Estimates, from a fitted model

For each compound: ML-estimated thermal conductivity [W/m·K]; ML-estimated formation enthalpy [eV/atom]; ML-estimated coefficient of thermal expansion [10⁻⁶/K]; ML-estimated Debye temperature [kelvins]; ML-estimated shear modulus [gigapascals]
trigonal S2 Sm2 Te1 (P-3m1): 2.30, -2.18, 10.7, 231, 28.2
Ge1 La4 Te4: 0.93, -1.61, 11.5, 203, 24.4
Cr1 Te5: 3.74, -0.15, 17.1, 153, 15.7
AlAs0.13Sb0.87: 17.3, -0.30, 4.3, 304, 32.0
Mg0.999Tm0.001SeO4: 5.1, -1.68, 12.6, 479, 45.2
Cd2 Si1: 7.4, 0.02, 16.2, 273, 33.3
AgGa0.86In0.14Se2: 0.72, -0.51, 6.8, 195, 16.8
Fe0.25Mn2.75O4: 4.24, -2.00, 9.3, 479, 52
BeAl1.97Cr0.03O4: 26.8, -3.41, 7.3, 1039, 158
AlFe2Li: 21.9, -0.13, 17.2, 453, 55
Mn3Ge2Gd6: 1.99, -0.49, 13.1, 220, 30.8
Na1 P4 S12 Tb1: 1.28, -0.72, 16.2, 228, 10.7
Ni2 Rb1 S3: 2.33, -0.74, 23.8, 225, 15.7
O7 Yb2 Zr2: 2.51, -3.76, 8.3, 506, 92
monoclinic Dy1 K1 Mo2 S8 (C2/c): 1.56, -1.01, 18.1, 207, 12.5
Mg5Al2Sb6: 2.80, -0.34, 11.5, 243, 22.4
TlAg8.92Li0.08Se5: 0.190, -0.16, 22.0, 142, 12.5
Gd0.98Sc0.02VO4: 8.0, -3.16, 4.8, 402, 48.3
Mn2CoO5: 4.85, -1.76, 9.7, 519, 65
ordered Cs1.5K0.5SbBr5: 0.297, -1.37, 35.6, 129, 6.8
Br13 Os2 Ta1: 0.89, -0.57, 30.0, 119, 7.0
Tl0.4Na0.6Br: 0.478, -1.42, 37.4, 147, 8.7
Ga1 Gd3 Ge1 Te6: 0.70, -1.17, 14.2, 197, 22.8
Cs1 Se3 Sn1: 0.63, -0.80, 25.9, 127, 7.4
Fe1 I4 O12 Zn1: 1.72, -0.70, 17.5, 271, 24.0
Co2 Na1 Se2: 2.71, -0.53, 24.3, 221, 19.4
MnNi0.44Cu1.56Sb: 18.4, -0.12, 17.7, 228, 30.8
Mn2B0.7O0.3: 9.9, -0.55, 13.4, 559, 110
potassium thioarsenite (K3AsS3): 1.12, -1.12, 31.9, 210, 8.6
Ca1.004Mg0.982Fe0.011Mn0.003C1.6P0.4O6: 3.62, -2.51, 12.4, 566, 46.1
S3 Sn1: 2.78, -0.49, 13.6, 239, 18.8
Nb0.5Hf0.5As: 9.4, -0.89, 9.1, 357, 77